Approximate values from a learned model for real and hypothetical materials:

Gd3GaO6 in R-3, Gd and Ga on each other's sites, charge: 0 by ML-r2SCAN meta-GGA => energy to exchange two nearby atoms 1.28 eV
melt-quenched amorphous Ge0.57La0.43O1.21N0.38 by ML-r2SCAN meta-GGA (remark: a learned potential made the glass) => estimated gap with tail states 3.07 eV
monoclinic S5I2O18 in C2/c, #15, (11-1) face by ML-r2SCAN meta-GGA => surface energy 0.15 J/m2
cubic ThPdSb3 (thorium palladium antimonide) in Fm-3m, #225, (331) face by ML-r2SCAN meta-GGA => work function 4.23 eV
cubic YIn7Al24P32 (yttrium indium aluminum phosphide) in P-43m, #215, (100) face, from the bulk band edges by ML-r2SCAN+rVV10 => ionization energy 5.57 eV
CaCN2(01-12) [R-3m]/ZrO2(111) [Fm-3m] heterostructure by ML-r2SCAN+rVV10 with HSE06 band edges => valence offset (film less substrate) 1.26 eV
cubic Sr2Lu4Sc3Si3C3 in I-43m, #217 by ML-r2SCAN meta-GGA => plasma energy in r2SCAN 1.39 eV
Sc6Se13Al4 in Im-3m by ML-r2SCAN meta-GGA => mean linear thermal expansion at 300 K 11.7 ppm/K
monoclinic SnPdS3 (tin palladium sulfide) in P21/c, #14, absolute temperature 300 K by ML-r2SCAN+rVV10 => isotopically pure lattice thermal conductivity 2.42 W/(m K)
PdGa/4H-SiC(000-1) by ML-r2SCAN with HSE06 band edges (remark: this method failed a lab check) => electron barrier 1.76 eV
rhombohedral Pt-Cu compound PtCu6 in R-3m, #166 by ML-r2SCAN meta-GGA => formation energy -0.06 eV/atom
trigonal Cr2MoO6 (chromium molybdenum oxide) in P-31m, #162, (11-20) face by ML-r2SCAN meta-GGA => surface energy 1.44 J/m2
amorphous Zn67Zr18Sn15 oxide by ML-r2SCAN meta-GGA (remark: a learned potential made the glass) => static dielectric constant 15.9
cubic Hf-Co-Mg-Zn compound HfCoMgZn in F-43m, #216 by ML-r2SCAN meta-GGA => phonon-limited resistivity at 300 K 26.1 μΩ cm
Sr0.5Pb0.5Ti0.75Ge0.25O3/NaSbO3 heterojunction on a (001) NdGaO3 substrate by an ML model of a dielectric-dependent hybrid + SOC (remark: this method failed a lab check) => electron barrier from the first layer into the second -1.07 eV
triclinic La8IrAu2C (lanthanum iridium gold carbide) in P-1, #2 by ML-r2SCAN meta-GGA => estimated band gap 0.00 eV
monoclinic ordered CuTe0.5S1.5 in Cc, #9 by ML-r2SCAN, averaged at 300 K, over all directions => mean hole mass 1.34 mₑ
trigonal Cs2CuAg2Te3 (cesium copper silver telluride) in P312, #149 by ML-HSE06 hybrid DFT => estimated band gap 0.00 eV
tetragonal SrCaGe4Rh4 in P4mm, #99, (103) face by ML-RPBE => adsorption energy of H by RPBE -0.21 eV
Zn(0001) on Pd-terminated PdCoO2(0001) (delafossite structure) by ML-r2SCAN+rVV10 (remark: this method failed a lab check) => work of separation 3.72 J/m²
tetragonal Ba2AgInO4 (barium silver indium oxide) in P4/mmm, #123 by ML-r2SCAN meta-GGA => hole mass 0.77 m_e
amorphous Zr36Mg36La24Hf4 oxynitride with 43% N by ML-r2SCAN+rVV10 (remark: a learned potential made the glass) => Young's modulus 110 GPa
MgPtAg in Cmcm by ML-r2SCAN meta-GGA => bulk modulus 118 GPa
melt-quenched amorphous TiO2-TeO2-Al2O3 (molar ratio 71.7:19.6:8.7) by ML-r2SCAN+rVV10 (remark: a learned potential made the glass) => density 4.15 g/cm³